Output of a DFT surrogate for materials that may not exist (not calculations).

Within ML-r2SCAN, Ni24MnHf3O32 in Cm (at 300 K) is found to have an isotopically pure lattice thermal conductivity of 11.8 W/(m K).
Ce2ZnBeAs4 in I-4 was studied in ML-r2SCAN, where its mean lattice thermal conductivity with one isotope of each element at 300 K by the Boltzmann equation in r2SCAN equals 5.5 W/(m K).